Estimated by a model fitted to DFT

crystal  case  functional  remark  transition level above valence band (-1/-2) [eV]
4H-SiC  Be in place of one Si atom next to Zn at a Si site  surrogate HSE06  shallow levels aren't counted  0.87